Estimates for ideal, clean interfaces

{"compound": "cubic VH2 (111) on tetragonal Hf3Si2 (111)", "method": "surrogate r2SCAN+rVV10", "work of separation [J/m2]": 2.89}
{"compound": "monoclinic Pd7Se2 (001) on tetragonal Cu2CdSnS4 (001)", "method": "surrogate r2SCAN+rVV10", "remark": "this method failed a lab check: work of separation", "work of separation [J/m2]": 1.25}
{"compound": "CrB-type NiB (111) on cubic LaTe (100)", "method": "surrogate r2SCAN+rVV10", "work of separation [J/m2]": 1.84}
{"compound": "Cu3Au(111) on N-ended Ti3AlN(111) (antiperovskite structure)", "method": "surrogate r2SCAN+rVV10", "remark": "this method has passed no lab check, and failed one on pairs that react", "work of separation [J/m2]": 2.48}
{"compound": "tetragonal Nb3Si (100) on α-W (100)", "method": "surrogate r2SCAN+rVV10", "work of separation [J/m2]": 5.54}
{"compound": "tetragonal Ti5Te4 (100) on tetragonal AgAlSe2 (101)", "method": "surrogate r2SCAN+rVV10", "remark": "this method failed a lab check: work of separation", "work of separation [J/m2]": 0.32}
{"compound": "rhombohedral ScCl3 (0001) on rhombohedral Sr3P2O8 (0001)", "method": "surrogate r2SCAN+rVV10", "work of separation [J/m2]": 0.23}
{"compound": "orthorhombic PtGe (001) on trigonal La2O3 (01-11)", "method": "surrogate r2SCAN+rVV10", "remark": "this method failed a lab check: work of separation", "work of separation [J/m2]": 1.11}
{"compound": "rhombohedral RbHoS2 (0001) on tetragonal K2HgO2 (110)", "method": "surrogate r2SCAN+rVV10", "work of separation [J/m2]": 0.25}
{"compound": "bcc Cr (110) on rock-salt InTe (111)", "method": "surrogate r2SCAN+rVV10", "work of separation [J/m2]": 2.02}
{"compound": "tetragonal CsAuCl3 (112) on rhombohedral RbDyO2 (10-14)", "method": "surrogate r2SCAN+rVV10", "work of separation [J/m2]": 0.41}
{"compound": "cubic TiN (100) on cubic NaBr (100)", "method": "surrogate r2SCAN+rVV10", "remark": "this method failed a lab check: work of separation", "work of separation [J/m2]": 0.42}
{"compound": "anti-ThCr2Si2-type Gd2BiO2 (001) on fluorite-type NiSi2 (110)", "method": "surrogate r2SCAN+rVV10", "work of separation [J/m2]": 2.34}
{"compound": "cubic TaC (100) on orthorhombic Zr3AlN (001)", "method": "surrogate r2SCAN+rVV10", "work of separation [J/m2]": 2.97}
{"compound": "tetragonal Cu2CdSiTe4 (001) on rhombohedral Al4C3 (0001)", "method": "surrogate r2SCAN+rVV10", "work of separation [J/m2]": 0.7}
{"compound": "fcc Pb (100) on perovskite Ti3AlN (100)", "method": "surrogate r2SCAN+rVV10", "work of separation [J/m2]": 1.64}
{"compound": "tetragonal MoSi2 (101) on rhombohedral RbLuSe2 (10-14)", "method": "surrogate r2SCAN+rVV10", "remark": "this method failed a lab check: work of separation", "work of separation [J/m2]": 0.76}
{"compound": "tetragonal SrNb4O6 (001) on hexagonal NbAu2 (11-20)", "method": "surrogate r2SCAN+rVV10", "work of separation [J/m2]": 1.73}
{"compound": "cubic Fe (110) on cubic RuAl (111)", "method": "surrogate r2SCAN+rVV10", "work of separation [J/m2]": 4.24}
{"compound": "P21 HfZrO4(102) [ferroelectric hafnia (210)] on P63/mmc K3P(10-10)", "method": "surrogate r2SCAN+rVV10", "work of separation [J/m2]": 1.03}
{"compound": "α-Pt2Si (112) on rhombohedral CuInO2 (11-20)", "method": "surrogate r2SCAN+rVV10", "remark": "this method failed a lab check: work of separation", "work of separation [J/m2]": 1.82}
{"compound": "cubic LaSb (100) on CsCl-type PrCd (111)", "method": "surrogate r2SCAN+rVV10", "work of separation [J/m2]": 1.32}
{"compound": "antifluorite Ir2P (100) on tetragonal Ni3P (100)", "method": "surrogate r2SCAN+rVV10", "work of separation [J/m2]": 4.42}
{"compound": "tetragonal Ba2Nb5O9 (001) on cubic CsPbBr3 (100)", "method": "surrogate r2SCAN+rVV10", "remark": "this method failed a lab check: work of separation", "work of separation [J/m2]": 0.98}